| formula | space group | system | functional | remark | result |
|---|---|---|---|---|---|
| Cs₂AgScCl₆ | Fm3̄m | at 300 K | ML-r²SCAN | - | isotopically pure lattice thermal conductivity 0.63 W/(m K) |
| ZnBe₂Te₂Se | P3m1 | - | ML-r²SCAN+rVV10 | - | energy of formation -0.59 eV per atom |
| Cs₅TaWSe₈ | P4̄ | (110) slab | ML-r²SCAN+rVV10 | - | surface energy 0.23 J/m² |
| SrYBi | I4/mmm | (110) slab | ML-r²SCAN | - | work function 2.72 eV |
| Co₂Si–Si (100) interface, with interfacial Cl | - | - | ML-r²SCAN with HSE06 band edges | this method failed a lab check | electron barrier 0.62 eV |
| CrONH | C2/m | (100) slab | ML-r²SCAN+rVV10 | - | ionization potential 3.40 eV |
| PtGe on ZnO(000-1) | - | - | ML-r²SCAN with HSE06 band edges | this method failed a lab check | electron barrier 0.15 eV |
| C₆H₂₀Br₄Mo₂O₂Ba | P2₁/c | - | ML-r²SCAN+rVV10 | - | energy of formation -0.54 eV per atom |
| ordered Ga₀.₈₇₅Al₀.₁₂₅As | F4̄3m | tellurium substituting for arsenic | ML-HSE06 | further charges may be stable | transition level above valence band (+1/0) 1.50 eV |
| strontium magnesium tantalate | P3̄m1 | strontium-site vacancy, in the growth that favours it most | ML-r²SCAN with HSE06 band edges | further charges may be stable | formation energy with Fermi level in mid gap 0.25 eV |
| NBr3 | R-3 | - | ML-r²SCAN | - | bulk modulus 8.0 GPa |
| VAg₂Sn | C2 | (203̄) slab | ML-r²SCAN | - | surface energy 0.98 J/m² |
| HfMn₆GaSn₅ | I4mm | - | ML-r²SCAN | - | plasma frequency 2.84 eV |
| beryllium chloride | Ibam | scandium substituting for beryllium | ML-r²SCAN+rVV10 with HSE06 band edges | further charges may be stable | transition level above valence band (+1/0) 4.18 eV |
| P42/nmc ZrO2(100) on Fm-3m ThO2(111) | - | - | ML-r²SCAN+rVV10 with HSE06 band edges | - | valence offset (film less substrate) -0.11 eV |
| Nb | Im-3m | dilute Fe solute | ML-r²SCAN | - | heat of solution from its element 0.38 eV |
| interface of In₀.₄₃₇₅Al₀.₅₆₂₅As₀.₃₇₅Sb₀.₆₂₅ with InSb grown on In₀.₁₂₅Al₀.₈₇₅Sb(001) | - | - | ML-HSE06 with spin–orbit coupling | this method failed a lab check | electron barrier from the first layer into the second -0.24 eV |
| non-crystalline GeSiAsSe (atomic ratio Ge:Si:As:Se = 12:9:32:47) | - | - | ML-r²SCAN+D3 | a learned potential made the glass | formation energy -0.11 eV/atom |
| MnNiAlGe | F-43m | - | ML-r²SCAN | - | plasma frequency 4.69 eV |
| YCrS₃ | Pnma | at 300 K | ML-r²SCAN+U | - | isotopically pure lattice thermal conductivity 3.3 W/(m K) |
| film of rock-salt NaH (100) on rhombohedral CrCl₃ (0001) | - | - | ML-r²SCAN+rVV10 | this method failed a lab check | work of separation 0.20 J/m² |
| CrBO₂ | I4̄2d | (103) slab | ML-r²SCAN | - | surface energy 0.63 J/m² |
| SrSi–CdSe (0001) interface | - | - | ML-r²SCAN | - | interface energy -1.84 J/m² |
| interface of ZnCdSe (43.75% Zn) with InAlAs (81.25% In) grown on InP(001) | - | - | ML-HSE06 with spin–orbit coupling | this method failed a lab check | hole barrier from the first layer into the second -0.82 eV |
| ordered Zr₀.₅Ti₂.₅N | P3m1 | - | ML-r²SCAN | - | bulk modulus 153 GPa |
| film of hexagonal MoS₂ (0001) on orthorhombic Bi₂S₃ (100) | - | - | ML-r²SCAN+rVV10 with HSE06 band edges | - | valence offset (film less substrate) 0.38 eV |
| K₂Pa₂Tl₂AuCl₁₃ | P3̄1c | - | ML-r²SCAN and r²SCAN+rVV10 | - | electronic permittivity 3.06 |
| Ti₃SiC₂–GaN (0001̄) interface | - | - | ML-r²SCAN with HSE06 band edges | this method failed a lab check | electron barrier 0.30 eV |
| FeAl₃₁Bi₁₆P₁₆ | C2 | (201̄) slab | ML-r²SCAN | - | ionization potential 4.80 eV |
| GaNpO₄ | P2/c | (010) slab | ML-r²SCAN+U | - | ionization potential 6.55 eV |
| Ni2Zr3Rh3 | P63/mcm | - | ML-r²SCAN | - | bulk modulus 182 GPa |
| film of cubic K₂PtCl₆ (111) on cubic HfO₂ (111) | - | - | ML-r²SCAN+rVV10 with HSE06 band edges | - | valence offset (film less substrate) -0.32 eV |